Estimates, from a fitted model

Columns: ML-estimated shear modulus [GPa]; ML-estimated atomic volume [Å³]; ML-estimated modulus of elasticity [gigapascals]; ML-estimated melting point T_m [K]
Mg₃Al₂Ge₃O₁₂ garnet = 85, 9.90, 216, 1906
LaCr₀.₆Y₀.₄O₃ = 83, 13.07, 205, 2654
Cd2.9In0.1As2 = 19.7, 25.3, 51, 983
Ge₃Ta₅ = 102, 16.50, 264, 2445
SrCo(SiO3)2 [C2/c] = 59, 11.78, 146, 1654
Fe₂.₉₂₅Ba₀.₀₈₁Mg₀.₀₆₈₃Cr₀.₀₀₀₇Al₁.₉Ge₃O₁₂ = 84, 10.18, 213, 1662
Be₂SnSiSb₄ = 35.9, 25.5, 87, 1054
HfAlCu₂ = 59, 14.70, 154, 1562
Al₂Co = 80, 13.65, 202, 1435
CeCu₃Bi₂O₇ = 40.2, 13.48, 104, 1352
TaVCr₂O₈ [P4₂/mnm, No. 136] = 100, 10.65, 248, 2009
TeCl₀.₀₈Br₃.₁₅ = 6.0, 34.3, 15.5, 447
Li₄H₃ClO₃ = 13.5, 11.27, 33.5, 774
YbAl₂Pd = 41.8, 18.57, 111, 1446
Nd₂SrMn₂O₇ [I4/mmm, No. 139] = 72, 12.64, 177, 2078
Ca3Tb2Si3O12 = 65, 12.69, 163, 2064
IrCd = 61, 16.36, 161, 1581
TaC₀.₉₃₁As₀.₀₄₉ = 199, 11.23, 468, 3651
Ni₃GeMoC₃ = 87, 10.24, 224, 1467
Y₂CoO₄ = 64, 12.98, 168, 2198
GaCu₂B = 63, 11.51, 163, 987
Sn₀.₉₈Pb₀.₀₂ = 18.7, 28.6, 51, 480
Cs3Li3Te6W2O27 = 41.9, 14.32, 106, 1202
AlYb2 [Pnma] = 20.9, 28.6, 51, 1039
Ni0.01Fe0.99 = 79, 11.79, 203, 1749
YbTiGe = 43.9, 20.4, 112, 1822
Zn₃SiO₅ [P4/nmm, No. 129] = 44.2, 12.09, 120, 1732
CrTaSe₄ = 26.7, 20.9, 65, 1469
Hf₃Ti₂ = 46.4, 20.6, 121, 1931
V₀.₇BP₀.₃O₄ = 32.7, 12.01, 78, 1018
BaY₂B₂O₇ = 43.8, 13.09, 114, 1852
NiAg₂F₄ = 17.9, 12.99, 47.4, 932